According to ML-r²SCAN+rVV10 and r²SCAN, CdBe3Te4 (P-43m) has a max. thickness-mode k² of 0.2 %. At the ML-r2SCAN meta-GGA level, Ag21Sb7PdSeS28 (#1) shows a max. thickness-mode k² of 1.8 %. At the ML-r²SCAN+rVV10 and r²SCAN level, SrGeSe2 (#26) shows a max. thickness-mode k² of 1.4 %. According to ML-r2SCAN meta-GGA, Bi2OTe2 (#36) has a max. thickness-mode k² of 11.8 %. At the ML-r²SCAN+U and HSE06 level, ScTi2O5 (#9) shows a max. thickness-mode k² of 0.5 %. According to ML-r²SCAN+rVV10 and r²SCAN, La12Si3Ni4GeSe28 (#9) has a max. thickness-mode k² of 3.3 %. At the ML-r²SCAN+U and HSE06 level, AlCrFeO6 (#102) shows a max. thickness-mode k² of 0.5 %. According to ML-r²SCAN+rVV10 and r²SCAN, MgZn4O5 (#156) has a max. thickness-mode k² of 10.4 %. According to ML-r2SCAN meta-GGA, IrSi3O8 (#1) has a max. thickness-mode k² of 4.4 %. At the ML-r2SCAN meta-GGA level, V3GeO3F13 (P212121) shows a max. thickness-mode k² of 1.0 %. At the ML-r²SCAN+rVV10 and r²SCAN level, AgIn4ScTe8 (#111) shows a max. thickness-mode k² of 0.4 %. At the ML-r²SCAN and HSE06 level, PdPt4S5 (#91) shows a max. thickness-mode k² of 0.0 %.